Estimated by a model fitted to DFT

According to surrogate HSE06, the C_O-H_i pair in anatase TiO2 (space group I41/amd) has a charge-conserving binding energy for C_O(+4) + H_i(+1) → C_O–H_i(+5) of 0.03 eV.